Q: What does ML-r2SCAN give for C$_7$H$_7$NO$_4$ (No. 15)?
A: The average linear thermal expansion coefficient at 300 K is 21.2 ppm/K.

Q: What does ML-r2SCAN give for Al2C (P-3m1)?
A: The average linear thermal expansion coefficient at 300 K is 8.2 ppm/K.

Task: estimate the ML-r²SCAN, quasi-harmonic to first order result for Y2Ga2Te2AsS (P4/mmm).
Answer: average linear CTE at 300 K (r2SCAN) 17.6 ppm/K

Task: estimate the ML-r2SCAN result for NiN (Fm-3m).
Answer: average linear thermal expansion coefficient at 300 K 8.0 ppm/K

Task: estimate the ML-r²SCAN, quasi-harmonic to first order result for NaMgAlWO$_6$ (No. 1).
Answer: average linear CTE at 300 K (r2SCAN) 10.5 ppm/K

Q: What does ML-r2SCAN give for CsLi$_2$TlSiO$_4$ (No. 46)?
A: The average linear thermal expansion coefficient at 300 K is 18.1 ppm/K.

Task: estimate the ML-r²SCAN, quasi-harmonic to first order result for Ca$_2$Mn$_3$Co$_3$O$_{14}$ (No. 7).
Answer: average linear CTE at 300 K (r2SCAN) 6.8 ppm/K

Task: estimate the ML-r2SCAN result for silver aluminate (No. 157).
Answer: average linear thermal expansion coefficient at 300 K 6.9 ppm/K